Properties predicted by machine learning for materials that may not exist (not simulated directly)

When potassium aluminum oxide (K8Al2O7) (P4_2/mnm) is calculated with ML-r²SCAN, the static dielectric constant κ is 7.9.

When Si2MgMnO6 (R3) is calculated with ML-r2SCAN+U and HSE06, the static dielectric constant κ is 9.3.

We ran ML-r²SCAN on BaGeB2S6 (P1) and found that its static dielectric constant κ is 10.8.

When magnesium copper oxide (Mg4CuO5) (C2/m) is calculated with ML-r2SCAN+U and HSE06, the static dielectric constant κ is 10.9.

When Sr7MgIr2O12 (P1) is calculated with ML-PBEsol+U, the static dielectric constant κ is 17.4.

When barium gold hafnium sulfide (BaAu2HfS4) (C2/c) is calculated with ML-HSEsol, the static dielectric constant κ is 12.8.

When BaCaAl2Ge3N8 (P1) is calculated with ML-r²SCAN, the static dielectric constant κ is 13.8.

We ran ML-r2SCAN and HSE06 on KAgPO4 (Cmce) and found that its static dielectric constant κ is 7.6.

We ran ML-r2SCAN and r2SCAN+rVV10 on thallium gallium selenide (TlGaSe2) (Pca2_1) and found that its static dielectric constant κ is 22.9.

We ran ML-r²SCAN on KMg2(BO3)Br2 (R32) and found that its static dielectric constant κ is 5.00.

We ran ML-r2SCAN and r2SCAN+rVV10 on lutetium tin sulfide (Lu2SnS5) (Pmmn) and found that its static dielectric constant κ is 12.5.

When Au3HSe2O8 (P-1) is calculated with ML-r²SCAN, the static dielectric constant κ is 6.38.

We ran ML-r2SCAN and r2SCAN+rVV10 on silver lead selenide (Ag2PbSe2) (P-3m1) and found that its static dielectric constant κ is 56.4.

We ran ML-r2SCAN and r2SCAN+rVV10 on magnesium gallium selenide (Mg2Ga2Se5) (P2/c) and found that its static dielectric constant κ is 10.9.

When La6Mg3Ge2WO17 (Pbcn) is calculated with ML-r²SCAN, the static dielectric constant κ is 29.8.

We ran ML-r²SCAN on K6Th3P2I18Cl10 (P-31m) and found that its static dielectric constant κ is 7.3.

When barium yttrium lithium telluride (BaYLiTe3) (Cmcm) is calculated with ML-r2SCAN and r2SCAN+rVV10, the static dielectric constant κ is 14.2.

We ran ML-r²SCAN on cadmium gold fluoride (CdAu2F8) (P2_1/c) and found that its static dielectric constant κ is 4.94.

When ScAlIn4PN5 (Fdd2) is calculated with ML-r²SCAN, the static dielectric constant κ is 12.5.

When iron gadolinium oxide (FeGd4O7) (P2_1/m) is calculated with ML-r2SCAN+U and HSE06, the static dielectric constant κ is 23.2.

We ran ML-r²SCAN on B2Te2O9 (P-1) and found that its static dielectric constant κ is 8.0.

We ran ML-r²SCAN on SrLaAgTe2S (Cmcm) and found that its static dielectric constant κ is 16.1.

We ran ML-r²SCAN on Ba3GaRhO6 (P1) and found that its static dielectric constant κ is 14.8.

When Ag16Hg8PdGe8S31 (P1) is calculated with ML-HSEsol, the static dielectric constant κ is 12.4.

When La2V2Te3S3 (Cmm2) is calculated with ML-r2SCAN and PBEsol+U, the static dielectric constant κ is 22.9.

When Ra4ZrO6 (I-4) is calculated with ML-HSE06, the static dielectric constant κ is 21.1.

We ran ML-r2SCAN and r2SCAN+rVV10 on titanium lead oxide (TiPb2O6) (P4_2/mcm) and found that its static dielectric constant κ is 36.4.

When MgTa2N4 (P21) is calculated with ML-HSE06, the static dielectric constant κ is 43.0.

We ran ML-r2SCAN and r2SCAN+rVV10 on BaSrCaSbAs (Cmc2_1) and found that its static dielectric constant κ is 15.3.

We ran ML-r2SCAN+U and HSE06 on iron niobium oxide (FeNbO4) (Cmmm) and found that its static dielectric constant κ is 98.

We ran ML-r²SCAN on terbium magnesium hydride (TbMg2H7) (P4_12_12) and found that its static dielectric constant κ is 16.6.

We ran ML-r2SCANh on TlNbB2O6 (Pna21) and found that its static dielectric constant κ is 16.7.